Estimates, from a fitted model

Table. ML-estimated mean atomic volume [Å³ per atom].
Cs4ZnNi3Cl12 = 27
BaSi2Pd2 (P21/c) = 21
Sc4DyGa5 = 21
H7C4S2INCl = 14.3
K6NaInTe5S6 = 31
C4K2N4Ni = 18.5
Bi0.99Al0.01 = 35
V2CSeO9 = 12.8
RbPO2 = 18.6
Si7H4IO2F = 18.4
NbZnTe2 = 24
Eu5Ta5Mn2H = 23
SrTa2Sb2O9 = 13.9
ZrSi2Pd2 (I4/mmm) = 15.4
EuMg1.94Cd0.06Ge2 (P-3m1) = 23
CsAlSe2O6 (C2/m) = 15.9
Y5Pt2In4 = 24
YbGe = 23
Ba0.99Hg0.01ZrSe3 = 28
Rb2NaCoCl6 = 26
KMgAg = 30
Lu2NI3 = 30
ZnZrO3 = 11.5
Ni2Sb3 = 19.0
Ho2NiB8O16 = 9.0
Na2Sr7Se4Cl4O14 = 17.8
WO2F6 = 14.7
SbS6IF6 = 22
NaBH3V6F5 = 10.2
CeSb4Pt10 = 18.0
Mg2Cr2BiPb2O12 = 14.5
In2P3H3S9 = 21